{"compound": "Co2Al", "space_group": "Fd-3m, #227", "system": "paired Co-on-Al and Al-on-Co antisites, charge: 0", "method": "ML-r²SCAN", "total energy change on exchanging the positions of two nearby atoms [eV]": 0.74}
{"compound": "chalcopyrite CdSiSb2", "system": "paired Si-on-Cd and Cd-on-Si antisites, charge: 0", "method": "ML-r²SCAN", "total energy change on exchanging the positions of two nearby atoms [eV]": 1.39}
{"compound": "CuKRbP", "space_group": "Pbcm, #57", "system": "paired K-on-Cu and Cu-on-K antisites, charge: 0", "method": "ML-r2SCAN+rVV10", "total energy change on exchanging the positions of two nearby atoms [eV]": 1.71}
{"compound": "ordered Ga0.5Al0.5As", "space_group": "P-4m2, #115", "system": "paired Al-on-Ga and Ga-on-Al antisites, charge: 0", "method": "ML-r²SCAN", "total energy change on exchanging the positions of two nearby atoms [eV]": -0.02}